Estimated by a model fitted to DFT

compound, method, remark, separation work [J/m²]
monoclinic Pd5B2(100) grown on orthorhombic indium monosulfide (010), surrogate r2SCAN+rVV10, this method failed a lab check: work of separation, 1.7
tetragonal titanium aluminide (101) grown on cubic zirconia(111), surrogate r2SCAN+rVV10, this method failed a lab check: work of separation, 1.83
cubic ruthenium aluminide (111) grown on tetragonal Ba3In2O6(001), surrogate r2SCAN+rVV10, this method failed a lab check: work of separation, 1.74
hexagonal titanium diboride (0001) grown on monoclinic Sb2AsS2(20-1), surrogate r2SCAN+rVV10, this method failed a lab check: work of separation, 3.56